# Values estimated by a neural network for real and hypothetical materials

tetragonal zirconium trialuminide (001)/rhombohedral cadmium chloride (0001) interface by ML-r²SCAN+rVV10 with HSE06 band edges (remark: this method failed a lab check) → n-type Schottky barrier height 0.31 eV
Pm-3m MgPd(100) on F-43m AlSb(100) by ML-r²SCAN+rVV10 with HSE06 band edges (remark: this method failed a lab check) → n-type Schottky barrier height 1.03 eV
hexagonal magnesium(101̄0)/monoclinic dicopper tin trisulfide (010) interface by ML-r²SCAN+rVV10 with HSE06 band edges (remark: this method failed a lab check) → n-type Schottky barrier height -0.15 eV
hexagonal cobalt(0001)/cubic cadmium telluride (110) interface by ML-r²SCAN+rVV10 with HSE06 band edges (remark: this method failed a lab check) → n-type Schottky barrier height -0.09 eV
Pm-3m LaPd3(110) on Pm-3m K3AuO(100) by ML-r²SCAN+rVV10 with HSE06 band edges (remark: this method failed a lab check) → n-type Schottky barrier height 0.08 eV
MAX-phase Zr₂InN(0001)/monoclinic boron carbide (010) interface by ML-r²SCAN+rVV10 with HSE06 band edges (remark: this method failed a lab check) → n-type Schottky barrier height 2.21 eV
monoclinic Sr₂Ru₃O₁₀(101̄)/hexagonal SrIn₂P₂(0001) interface by ML-r²SCAN+rVV10 with HSE06 band edges (remark: this method failed a lab check) → n-type Schottky barrier height 0.99 eV
α-Ta(100)/PbFCl-type barium hydride bromide (001) interface by ML-r²SCAN+rVV10 with HSE06 band edges (remark: this method failed a lab check) → n-type Schottky barrier height 0.85 eV
Cmcm Hf3AlN(021) on Fm-3m NaF(100) by ML-r²SCAN+rVV10 with HSE06 band edges (remark: this method failed a lab check) → n-type Schottky barrier height 1.53 eV
tetragonal dizirconium silicide (101)/monoclinic SrGa₄O₇(110) interface by ML-r²SCAN+rVV10 with HSE06 band edges (remark: this method failed a lab check) → n-type Schottky barrier height 0.32 eV
fcc rhodium(110)/cubic cadmium fluoride (111) interface, lattice match 3 by ML-r²SCAN+rVV10 with HSE06 band edges (remark: this method failed a lab check) → n-type Schottky barrier height 0.66 eV
fcc copper(100)/cubic chromium nitride (100) interface by ML-r²SCAN+rVV10 with HSE06 band edges (remark: this method failed a lab check) → n-type Schottky barrier height 0.42 eV
Fddd TiSi2(111) on F-43m SiGe(110) by ML-r²SCAN+rVV10 with HSE06 band edges (remark: this method failed a lab check) → n-type Schottky barrier height 0.69 eV
L12 NbIr₃(110)/6H silicon carbide (0001)B interface by ML-r²SCAN+rVV10 with HSE06 band edges (remark: this method failed a lab check) → n-type Schottky barrier height 1.10 eV
D88 pentatitanium trisilicide (0001)/trigonal MgO₂H₂(0001) interface by ML-r²SCAN+rVV10 with HSE06 band edges (remark: this method failed a lab check) → n-type Schottky barrier height 1.16 eV
Pm-3m Sr3SnO(110) on Fm-3m LiI(100) by ML-r²SCAN+rVV10 with HSE06 band edges (remark: this method failed a lab check) → n-type Schottky barrier height 0.63 eV
hexagonal molybdenum monocarbide (112̄0)/β-NaN₃(011̄2) interface by ML-r²SCAN+rVV10 with HSE06 band edges (remark: this method failed a lab check) → n-type Schottky barrier height 2.13 eV
cubic ScPt₃(100)/cubic SrN₂O₆(111) interface by ML-r²SCAN+rVV10 with HSE06 band edges (remark: this method failed a lab check) → n-type Schottky barrier height 0.86 eV
Pm-3m NbO(110) on F-43m SiGe(110) by ML-r²SCAN+rVV10 with HSE06 band edges (remark: this method failed a lab check) → n-type Schottky barrier height 0.88 eV
monoclinic Ni₃Sn₄(201̄)/rhombohedral alumina(011̄2) interface by ML-r²SCAN+rVV10 with HSE06 band edges (remark: this method failed a lab check) → n-type Schottky barrier height 3.89 eV
rutile ruthenium dioxide (101)/α-Bi₂Ti₄O₁₁(100) interface by ML-r²SCAN+rVV10 with HSE06 band edges (remark: this method failed a lab check) → n-type Schottky barrier height 1.28 eV
Pmmn TaNi3(001) on I-4 Cu2ZnSnSe4(001) by ML-r²SCAN+rVV10 with HSE06 band edges (remark: this method failed a lab check) → n-type Schottky barrier height 0.15 eV
bcc potassium(110)/hexagonal lithium peroxide (101̄0) interface by ML-r²SCAN+rVV10 with HSE06 band edges (remark: this method failed a lab check) → n-type Schottky barrier height 1.68 eV
tetragonal tantalum dioxide (100)/ε-ZnO₂H₂(001) interface by ML-r²SCAN+rVV10 with HSE06 band edges (remark: this method failed a lab check) → n-type Schottky barrier height 0.78 eV